Surrogate-model predictions for materials that may not exist (not calculations):

tetragonal SnS (P4/nmm), neutral Sn vacancy, Sn-rich by ML-r2SCAN+rVV10 -> formation enthalpy 1.04 eV
CaMgMo6S8 (P1), neutral S vacancy, S-rich by ML-r2SCAN+rVV10 -> formation enthalpy 3.66 eV
hexagonal Sc17GaIr6O36 (P6_3), neutral Ga vacancy, Ga-rich by ML-r2SCAN meta-GGA -> formation enthalpy 3.61 eV
tetragonal CsRb2Sm5Zn4In7 (I4/mmm), neutral Rb vacancy, Rb-rich by ML-r2SCAN meta-GGA -> formation enthalpy 1.01 eV
orthorhombic PtSbTe (Pmn2_1), neutral Pt vacancy, Pt-rich by ML-r2SCAN meta-GGA -> formation enthalpy 1.21 eV
monoclinic CsKSiS3 (C2/m), neutral S vacancy, S-rich by ML-r2SCAN+rVV10 -> formation enthalpy 2.71 eV
tetragonal HoPd2Ge2 (I4/mmm), neutral Ge vacancy, Ge-rich by ML-r2SCAN meta-GGA -> formation enthalpy 1.82 eV
hexagonal LaRh3Ga2 (P6/mmm), neutral Ga vacancy, Ga-rich by ML-r2SCAN meta-GGA -> formation enthalpy 2.42 eV
cubic Lu2Th2O7 (Fd-3m), neutral Th vacancy, Th-rich by ML-r2SCAN+U -> formation enthalpy 14.55 eV
Sc2Fe3Bi6AsO18 (P2/m), neutral Bi vacancy, Bi-rich by ML-r2SCAN+U -> formation enthalpy 4.25 eV
trigonal LaBeSi2 (P-3m1), neutral Si vacancy, Si-rich by ML-r2SCAN meta-GGA -> formation enthalpy 1.29 eV
tetragonal Fe5SiB2 (I4/mcm), neutral Si vacancy, Si-rich by ML-r2SCAN meta-GGA -> formation enthalpy 2.28 eV
hexagonal Ti5Si2Sn3 (P6_3mc), neutral Si vacancy, Si-rich by ML-r2SCAN meta-GGA -> formation enthalpy 2.28 eV
orthorhombic NiRu3Pt3 (Pnma), neutral Ni vacancy, Ni-rich by ML-r2SCAN meta-GGA -> formation enthalpy 1.41 eV
Li2Ga2TeS3 (C2), neutral Li vacancy, Li-rich by ML-r2SCAN+rVV10 -> formation enthalpy 3.40 eV
tetragonal BaEuF4 (I4_1/amd), neutral F vacancy, F-rich by ML-r2SCAN meta-GGA -> formation enthalpy 6.46 eV
orthorhombic ScNiZn (Pnma), neutral Ni vacancy, Ni-rich by ML-r2SCAN meta-GGA -> formation enthalpy 1.27 eV
rhombohedral MgNbB6 (R-3m), neutral B vacancy, B-rich by ML-r2SCAN meta-GGA -> formation enthalpy 1.67 eV
hexagonal LaCuMn (P-62m), neutral La vacancy, La-rich by ML-r2SCAN meta-GGA -> formation enthalpy 2.22 eV
cubic Th3ScN (Pm-3m), neutral Th vacancy, Th-rich by ML-r2SCAN meta-GGA -> formation enthalpy 2.20 eV
tetragonal BaSr2GaO4F (I4/mcm), neutral Sr vacancy, Sr-rich by ML-r2SCAN meta-GGA -> formation enthalpy 8.82 eV
rhombohedral Ni2Ir3 (R-3m), neutral Ni vacancy, Ni-rich by ML-r2SCAN meta-GGA -> formation enthalpy 1.63 eV
Pd3WO6 (Pa-3), neutral Pd vacancy, Pd-rich by ML-r2SCAN meta-GGA -> formation enthalpy 1.01 eV
orthorhombic LaHf8Zr2N3 (Fmmm), neutral La vacancy, La-rich by ML-r2SCAN meta-GGA -> formation enthalpy 2.51 eV
orthorhombic Sc2Pt (Pnma), neutral Pt vacancy, Pt-rich by ML-r2SCAN meta-GGA -> formation enthalpy 4.02 eV
monoclinic HfO2 (P2_1/c), neutral O vacancy, O-rich by ML-r2SCAN meta-GGA -> formation enthalpy 6.73 eV
SnAsPd2Pt2 (P21/m), neutral Pd vacancy, Pd-rich by ML-r2SCAN meta-GGA -> formation enthalpy 0.67 eV
rhombohedral Rb2Sn(SeO4)2 (R-3m), neutral O vacancy, O-rich by ML-r2SCAN meta-GGA -> formation enthalpy 1.17 eV
tetragonal Fe8W7O30 (P-42_1m), neutral O vacancy, O-rich by ML-r2SCAN+U -> formation enthalpy 3.98 eV
cubic Nb4CN3 (Pm-3m), neutral N vacancy, N-rich by ML-r2SCAN meta-GGA -> formation enthalpy 0.72 eV
orthorhombic Y3SbO7 (C222_1), neutral Sb vacancy, Sb-rich by ML-r2SCAN meta-GGA -> formation enthalpy 10.61 eV
FePd8Ag2 (C2/m), neutral Ag vacancy, Ag-rich by ML-r2SCAN meta-GGA -> formation enthalpy 1.29 eV